README: all listed values are machine-learned estimates of what the stated method would give and should not be cited as calculations or measurements. Some random noise has been added.

For the F interstitial in the interfacial region of Cr3Si/Si(110) (remark: an idealized interface), we find the estimated r2SCAN segregation energy per atom (most stable interface position minus a position inside the semiconductor) to be about -1.8 eV.
For a system consisting of an extra F atom between lattice sites at the junction of Ba and SiGe(110) (remark: an idealized interface), the estimated r2SCAN bulk-to-interface segregation energy is -3.47 eV.
Entry for H at an interstitial site at the interface between W and Ge(111) (remark: an idealized interface): estimated r2SCAN segregation energy (negative when the best interface site is more stable than a site inside the semiconductor) = about -1.0 eV.
As for the Au (fcc)/Ge(001) heterointerface hosting the Ag_i defect (remark: an idealized interface), the interfacial dopant segregation energy with estimated r2SCAN comes out at -2.3 eV.
Within estimated r2SCAN, the solute segregation energy (energy with the dopant at its preferred interface site less that with it in the semiconductor) for an interstitial S atom in the interfacial region of amorphous TaYO4/Si(001) (remark: an idealized interface; a learned potential made the glass) comes to -3.10 eV.
With exchange and correlation described by estimated r2SCAN, the dopant segregation energy (positive if the dopant prefers the semiconductor interior to every interface site) for the CoSi/Si(110) heterointerface hosting one In atom in place of a host Si atom (remark: an idealized interface) is -0.76 eV.
The table lists the estimated r2SCAN dopant segregation energy (positive if the dopant prefers the semiconductor interior to every interface site) for Hf at an interstitial site at the interface of Ti5Sn3 on Si(001) (remark: an idealized interface) as about -3.43 eV.
For reference, the estimated r2SCAN interface segregation energy (lowest-energy interface site minus semiconductor bulk site) for Ga on the Si sublattice at the interface of Re on Si(111) (remark: an idealized interface) is -1.07 eV.
With estimated r2SCAN, the bulk-to-interface transfer energy (dopant energy at the best interface site minus that in the semiconductor) for interstitial H at the plane of contact between YRh and Si(111) (remark: an idealized interface) is -1.8 eV.
